Surrogate-model predictions

ML-estimated r2SCAN+rVV10 predicts that cubic TiRu(100) on top of hexagonal AlB$_2$(0001) has a separation work of 5.53 J m⁻².
ML-estimated r2SCAN+rVV10 gives face-centered cubic Pt(110) on top of hexagonal CuScO$_2$(10$\bar{1}$0) (remark: this method failed a lab check: work of separation) a separation work of 1.61 J m⁻².